Task: estimate the ML-r2SCAN meta-GGA result for a neutral vacant oxygen site in orthorhombic NaScTi2O6 in Pmn2_1, orthorhombic (μ_O at the O-rich limit).
Answer: E_f 5.54 eV

Task: estimate the ML-r2SCAN meta-GGA result for a neutral vacant nitrogen site in tetragonal MgV6N7 in P4/nmm, tetragonal (μ_N at the N-rich limit).
Answer: E_f 1.05 eV

Task: estimate the ML-r²SCAN+U result for a neutral vacant fluorine site in rhombohedral NiSnF6 in R-3, rhombohedral (μ_F at the F-rich limit).
Answer: E_f 4.92 eV

Q: What does ML-r²SCAN+rVV10 give for a neutral vacant tellurium site in cubic TaTeBr in P2_13, cubic (μ_Te at the Te-rich limit)?
A: The E_f is 2.94 eV.

Q: What does ML-r²SCAN+rVV10 give for a neutral vacant nickel site in tetragonal Tl10Ni3Cl16 in I4/m, tetragonal (μ_Ni at the Ni-rich limit)?
A: The E_f is 2.58 eV.

Q: What does ML-r2SCAN meta-GGA give for a neutral vacant scandium site in rhombohedral Sc4NiRh2 in R-3m, rhombohedral (μ_Sc at the Sc-rich limit)?
A: The E_f is 2.16 eV.

Q: What does ML-r2SCAN meta-GGA give for a neutral vacant nitrogen site in rhombohedral ScTaN2 in R-3m, rhombohedral (μ_N at the N-rich limit)?
A: The E_f is 3.19 eV.

Q: What does ML-r²SCAN+rVV10 give for a neutral vacant sulfur site in monoclinic Cr4SiAg4PS12 in Cc, monoclinic (μ_S at the S-rich limit)?
A: The E_f is 1.54 eV.